Machine-learning estimates for real and hypothetical materials

Crystal, Space group, Functional, Result
Ni19Ge12, C2, "ML-r2SCAN, quasi-harmonic to first order", mean linear thermal expansion at 300 K by r2SCAN 12.5 10⁻⁶/K
monoclinic HfTiNb6VZn, P2_1/c, ML-r²SCAN, mean linear thermal expansion at 300 K 7.9 ppm/K